Machine-learning estimates, not calculations

m-ZrO2, interstitial Li paired with Nb replacing Zr by ML-predicted hybrid DFT (HSE06) → pairing energy (neutral pair from neutral constituents, isolated defects minus complex) 1.11 eV
zircon-type ZrSiO4, migration of the Hf interstitial, q=+2 by surrogate DFT (r2SCAN) → migration barrier 0.52 eV
o-HfO2 (space group Pca21), Mn replacing Hf paired with Be replacing Hf by estimated hybrid DFT (HSE06) → pairing energy ((Be_Hf–Mn_Hf)[-] from Be_Hf[-] + Mn_Hf[0], isolated defects minus complex) 0.84 eV
beta-Si3N4 (space group P63/m), Ti replacing Si paired with Sb replacing Si by ML-hybrid DFT (HSE06) → pairing energy (Fermi level in the middle of the gap, isolated defects minus complex) 0.07 eV
Ge, interstitial F paired with a substitutional Ag atom by ML-predicted hybrid DFT (HSE06) (remark: shallow levels aren't counted) → E(2-/-) - E_VBM 0.47 eV
ZrHfO4 (space group Pc), La replacing Zr paired with Ag replacing Hf, an ordered alloy by ML-predicted hybrid DFT (HSE06) → pairing energy (Fermi level at the conduction band minimum, isolated defects minus complex) -0.17 eV
4H-SiC (space group P63mc), F replacing C paired with F replacing C by ML-predicted hybrid DFT (HSE06) → pairing energy (Fermi level at the conduction band minimum, isolated defects minus complex) 2.15 eV
Cu2O (space group Pn-3m), Ge on Cu's site next to interstitial F by ML-predicted hybrid DFT (HSE06) → pairing energy (Fermi level at the conduction band minimum, isolated defects minus complex) 0.14 eV
CdTe, Si replacing Te paired with As replacing Te by ML-estimated hybrid DFT (HSE06) → pairing energy ((As_Te–Si_Te)[+] from As_Te[+] + Si_Te[0], isolated defects minus complex) 0.85 eV
AlN, vacancy-mediated Li diffusion on the Al sublattice, q=-5 by ML-estimated DFT (r2SCAN) → migration barrier 2.12 eV
GaN, interstitial F paired with Hf replacing Ga by surrogate hybrid DFT (HSE06) → pairing energy (neutral pair from neutral constituents, isolated defects minus complex) 3.55 eV
rhombohedral AlLaO3, Si replacing Al paired with Re replacing Al by surrogate hybrid DFT (HSE06) (remark: shallow levels aren't counted) → E(2+/3+) - E_VBM 2.93 eV
alpha-Al2O3, La replacing Al paired with As replacing Al by ML-estimated hybrid DFT (HSE06) (remark: shallow levels aren't counted) → E(2-/0) - E_VBM 5.92 eV
ordered zincblende GaInAs2, migration of the W interstitial, q=+6 by surrogate DFT (r2SCAN) → migration barrier 1.93 eV
bixbyite In2O3 (space group Ia-3), B on In's site next to interstitial Co by ML-estimated hybrid DFT (HSE06) → pairing energy ((B_In–Co_i)[+] from B_In[0] + Co_i[+], isolated defects minus complex) 0.88 eV
Si, interstitial Fe paired with a substitutional Pt atom by ML-estimated hybrid DFT (HSE06) (remark: shallow levels aren't counted) → E(-/0) - E_VBM 0.93 eV